Rough figures, taken from calculations and perturbed at random

[approximate HSE06 hybrid DFT] Ga1 N1, pair made of Al on the Ga site and Mg on the Ga site (Al_{Ga}–Mg_{Ga}): acceptor ionization energy (0/−) = 0.16 eV